Machine-learning estimates, not calculations

Formula, Space group, System, Method, Result
wurtzite AlN, P63mc, Lu on Al's site next to interstitial Cr, estimated HSE, E_bind (> 0 is attractive) for Lu(Al)× + Crᵢ• → (Lu(Al)–Crᵢ)• 0.33 eV
hexagonal La₂O₃, -, zirconium–potassium defect pair (Zr(La)–Kᵢ), surrogate HSE, E_bind (> 0 is attractive) for neutral pair from neutral constituents 0.92 eV
Hf1 O4 Zr1, Pc, "magnesium–vacancy defect pair (Mg(Zr)–V(O)), an ordered alloy", surrogate HSE, E_bind (> 0 is attractive) for neutral pair from neutral constituents 6.87 eV
cubic Y₂O₃, -, cadmium–zinc defect pair (Cd(Y)–Zn(Y)), ML-predicted HSE, E_bind (> 0 is attractive) for Cd(Y)× + Zn(Y)• → (Cd(Y)–Zn(Y))• 0.93 eV